Rough figures, taken from calculations and perturbed at random.

For the PdBi2–ML α-In2Se3 (octahedral In down) interface, the approximate r2SCAN+rVV10 unrelaxed interfacial cleavage energy is 0.8 J/m2.
For a system consisting of the Nb3Al/a-Al2O3 interface (remark: a learned potential made the glass), the approximate r2SCAN work of separation with slabs frozen at the interface geometry is about 1.6 J/m2.
In this work, the work of separation with slabs frozen at the interface geometry for NbZr on amorphous Al2O3 (remark: a learned potential made the glass) at the approximate r2SCAN level is about 3.76 J/m2.
For the unrelaxed interfacial cleavage energy of the Sc(0001)–ML WS2 interface, approximate r2SCAN+rVV10 yields about 2.0 J/m2.
System: the crystalline MoTiC2/a-HfSiO4 interface (remark: a learned potential made the glass); functional: approximate r2SCAN; work of separation with slabs frozen at the interface geometry: about 0.40 J/m2.
Evaluating the unrelaxed interfacial cleavage energy for the ZrSiSe–ML MoSi2N4 interface with approximate r2SCAN+rVV10 gives about 0.3 J/m2.
With approximate r2SCAN, the work of separation with slabs frozen at the interface geometry for the CaPb/a-HfO2 interface (remark: a learned potential made the glass) is about 2.6 J/m2.
For reference, the approximate r2SCAN+rVV10 unrelaxed interfacial cleavage energy for the Bi(0001)–ML ZrS2 interface is about 0.89 J/m2.
This section concerns the ZrSiS–ML PtTe2 interface, whose unrelaxed interfacial cleavage energy in approximate r2SCAN+rVV10 is 0.1 J/m2.
This section concerns the TiN(100)–ML h-BN interface, whose unrelaxed interfacial cleavage energy in approximate r2SCAN+rVV10 is about 0.5 J/m2.
Entry for the PtTa/a-HfO2 interface (remark: a learned potential made the glass): approximate r2SCAN work of separation with slabs frozen at the interface geometry = 3.5 J/m2.
